formula & space group & theory & modulus of elasticity in shear [GPa] \\
\hline
LaCu2Ag & Cmcm & ML-r²SCAN & 21.6 \\
Mn$_4$Co$_8$Si$_3$B & Pm$\bar{3}$m & ML-r²SCAN & 124 \\
KAl$_3$SnSb$_2$P$_2$ & P6$_3$mc & ML-r2SCAN+rVV10 & 27.8 \\
Sc$_2$Cr$_9$P$_8$Os$_3$ & C2/m & ML-r²SCAN & 95 \\